Task: estimate the ML-r2SCAN+rVV10 with HSE06 band edges result for a Pb(111) coating on MgWO$_4$(010).
Answer: electron barrier 0.79 eV

Task: estimate the ML-HSE06 result for Ag$_2$FeIO$_6$ (P2$_1$/c, #14).
Answer: estimated band gap 2.04 eV

Task: estimate the ML-RPBE result for a (111)-oriented Pd$_5$GeSb surface (P4/mmm, #123).
Answer: adsorption energy of H by RPBE -0.31 eV

Q: What does ML-r2SCAN+rVV10 give for CaHfSe3·H2Se (P31)?
A: The formation energy is -1.12 eV per atom.

Task: estimate the ML-r2SCAN+rVV10 result for a (110)-oriented ScIr$_3$ surface (Pm$\bar{3}$m, #221).
Answer: work function 4.50 eV

Task: estimate the ML-HSE06 + SOC result for MgS0.9375Te0.0625/In0.4375Al0.5Ga0.0625As on InP(001) (remark: this method failed a lab check).
Answer: hole barrier from the first layer into the second -1.45 eV

Q: What does ML-r2SCAN+rVV10 give for C$_{16}$H$_{14}$Cl$_2$Cu$_2$N$_2$O$_2$ (P2$_1$/c, #14)?
A: The hole mass is 9.4 m_e.

Q: What does ML-r2SCAN+rVV10 with HSE06 band edges give for a La(111) coating on Ti-terminated PbTiO$_3$(100)?
A: The electron barrier is 0.26 eV.

Q: What does ML-r2SCAN+D3 give for non-crystalline Ge$_{19}$Se$_{24}$Te$_{57}$ (remark: a learned potential made the glass)?
A: The estimated gap without tail states is 1.10 eV.

Q: What does ML-r2SCAN+rVV10 with HSE06 band edges give for the ML Bi$_2$Se$_3$/TaS$_2$ interface (remark: this method failed a lab check)?
A: The electron barrier is 0.47 eV.

Task: estimate the ML-r2SCAN+D4 result for the (100) surface of SiSeO (P-1).
Answer: ionization potential 6.42 eV

Task: estimate the ML model of a dielectric-dependent hybrid + SOC result for the junction between Sr$_{0.5}$Pb$_{0.5}$Hf$_{0.25}$Ti$_{0.75}$O$_3$ and Ba$_{0.5}$Pb$_{0.5}$HfO$_3$, strained to Ca$_{0.5}$Pb$_{0.5}$Hf$_{0.25}$Sn$_{0.75}$O$_3$ (001) (remark: this method failed a lab check).
Answer: hole barrier from the first layer into the second 0.32 eV

Q: What does ML-r2SCAN+rVV10 give for Zn$_3$Cd$_4$SnTe$_8$ (R3m, #160) (remark: without LO-TO splitting)?
A: The highest zone-center phonon frequency is 179 cm⁻¹.

Q: What does ML-HSE06 give for Cs$_3$Y$_2$ScSe$_6$ (C2/m, #12)?
A: The estimated band gap is 2.55 eV.

Q: What does ML-HSE06 give for TlAgTi₂O₆ (C2/c)?
A: The estimated band gap is 2.58 eV.

Task: estimate the ML model of the study of a defect (r2SCAN, against HSE06's band edges, with one trapped carrier's self-interaction removed) result for a K-on-Ba substitution in Ba$_3$PtZrSe$_4$S$_2$ (Cc, #9) (remark: further charges may be stable).
Answer: defect's formation energy in mid-gap, under the growth that favours it 0.06 eV